To the reader: each result here is what a machine-learned model estimates the named functional would give, not a calculation or measurement. Some random noise has been added.

The ML-estimated r2SCAN data give the segregation energy (final minus initial energy as the dopant leaves the semiconductor interior for the best interface site) for an extra C atom between lattice sites at the buried interface of amorphous B0.9Hf0.1O1.55-covered Si(001) (remark: an idealized interface; a learned potential made the glass) as -0.81 eV.
Going by ML-estimated r2SCAN, the bulk-to-interface transfer energy (dopant energy at the best interface site minus that in the semiconductor) for interstitial Zr located at the SiGe(001)/Y2Au boundary (remark: an idealized interface) should be -1.5 eV.
For an interface between YGe (CrB type) and SiGe(001) containing one Ni atom in an interstitial position (remark: an idealized interface), ML-estimated r2SCAN gives the best-site segregation energy (interface minus semiconductor interior) as about -1.8 eV.
ML-estimated r2SCAN | Sn on Ge(001) with one N atom in place of a host Ge atom at the interface (remark: an idealized interface) | segregation energy (negative when the best interface site is more stable than a site inside the semiconductor) | -1.5 eV
Checked the ML-estimated r2SCAN segregation energy (final minus initial energy as the dopant leaves the semiconductor interior for the best interface site) for interstitial Ti at the buried interface of EuSi2-covered Si(001) (remark: an idealized interface) and got -2.3 eV.
In ML-estimated r2SCAN, the segregation energy (dopant energy at the best interface site minus that inside the semiconductor) associated with one Se atom in place of a host Si atom in the interfacial region of Re (hcp)/Si(110) (remark: an idealized interface) is -1.8 eV.
We report the ML-estimated r2SCAN segregation energy (energy change on moving the dopant from inside the semiconductor to its most stable interface site) for substitutional Sb on the Si site at the interface between Ga (α-gallium) and SiGe(001) (remark: an idealized interface) as -1.1 eV.
The ML-estimated r2SCAN data give the segregation energy (negative when the best interface site is more stable than a site inside the semiconductor) for an extra Li atom between lattice sites at the SiGe(001) face beneath a layer of Tl (hcp) (remark: an idealized interface) as about -0.5 eV.
The segregation energy per dopant atom for an interstitial Mo atom at the buried interface of Sn-covered Si(001) (remark: an idealized interface), according to ML-estimated r2SCAN, is about -1.4 eV.
For interstitial Ag at the interface between Hf2Pd (relaxed from COD 1522586) and Si(001) (remark: an idealized interface), the ML-estimated r2SCAN interface segregation energy is -2.5 eV.
